Surrogate-model predictions

| Compound | System | Theory | Remark | Transition level above valence band (0/-2) [eV] |
|---|---|---|---|---|
| 4H-CSi | Si-site Be complexed with Si-site Te | estimated HSE06 | shallow levels aren't counted | 3.03 |